# Approximate values from a learned model

Q: What does ML-DFT (r2SCAN) give for Sr2Cu4GaGe3 (space group No. 115)?
A: The imaginary part of the dielectric function at 633 nm is 11.

Task: estimate the ML-DFT (r2SCAN) result for BaCa5 (space group No. 65).
Answer: imaginary part of the dielectric function at 633 nm 5

Q: What does ML-DFT (r2SCAN) give for Ge2Ag3Pd2 (space group No. 12)?
A: The imaginary part of the dielectric function at 633 nm is 19.

Q: What does ML-DFT (r2SCAN) give for CeRh2Sn2 (space group No. 139)?
A: The imaginary part of the dielectric function at 633 nm is 15.

Task: estimate the ML-DFT (r2SCAN) result for Ga2Co2Rh2AuF (space group No. 69).
Answer: imaginary part of the dielectric function at 633 nm 21

Q: What does ML-DFT (r2SCAN) give for BaCu2As2 (space group No. 139)?
A: The imaginary part of the dielectric function at 633 nm is 8.

Task: estimate the ML-DFT (r2SCAN) result for SrCr3Ir3Pd15 (space group No. 111).
Answer: imaginary part of the dielectric function at 633 nm 21

Q: What does ML-DFT (r2SCAN) give for CaNi2Se4 (space group Fd-3m)?
A: The imaginary part of the dielectric function at 633 nm is 11.